Estimates, from a fitted model

# ML-estimated coefficient of thermal expansion [×10⁻⁶ K⁻¹]; ML-estimated formation energy [eV/atom]; ML-estimated shear modulus G [GPa]; ML-estimated thermal conductivity [W/(m K)]
VBO4 = 15.4 -2.42 31 10.8
Pt0.25Si0.75 = 8.7 -0.19 53 16.6
Fe1.85Co0.15N0.636C0.204 = 15.0 -0.05 76 4.96
O7Te2Tm2 = 11.3 -2.47 40 1.74
SrLiFeF6 = 15.3 -3.25 23 2.52
Cu2Ga0.02Ge0.98Se3 = 9.5 -0.30 23 1.65
Nd3Ge3Sb2Cl3O12 = 10.8 -2.45 37 1.78
Sc2PrCoTe6 = 14.4 -1.15 27 0.91
LaAl1.218B4.872 (#221) = 7.2 -0.55 120 77
Rb3Cd3SiCl13 = 28.0 -1.69 6.6 0.52
Al2C3S5 = 16.5 -0.33 11 4.35
RbP2 = 28.8 -0.48 8 1.15
VNiBr7 = 29.6 -0.71 7.6 0.89
Cs3P = 37.9 -0.39 5.2 0.492
Ti6GaSiGe4 = 11.3 -0.71 90 6.7
KNiC2 = 19.8 0.15 18 7.0
SnS1.8Te0.2 = 11.4 -0.49 20 2.14
Cr2Ag0.94Cu0.06Te4 = 9.6 -0.33 12 3.46
Mn3Mg2Ru2F18 = 13.5 -2.71 26 1.90
LaCrSO6 (P-31c) = 8.7 -2.51 48 3.65
Ba4Al3YO10 = 9.6 -3.40 48 1.46
Pd0.9Sn0.1 = 13.0 -0.23 46 37.8
Ba2Fe(OAg)6 = 15.2 -1.16 23 0.91
Sc4SiO4 = 8.8 -3.03 74 6.5
Gd2Zn2GeO7 = 8.0 -2.73 54 2.53
BiPSe4 = 14.9 -0.21 13 1.01
Pd2P (#189) = 14.3 -0.53 22 15.1
Er0.93Tm0.07 = 11.8 -0.09 28 8.8
Ti3Ge0.95Si0.05C2 = 8.6 -0.91 130 35.5
LiCo1.42Mn0.58O4 (Fd-3m) = 12.7 -1.71 63 4.81
K4Lu9F31 = 15.7 -4.14 37 2.57
YCr3Zn4O10 = 8.8 -2.37 80 2.96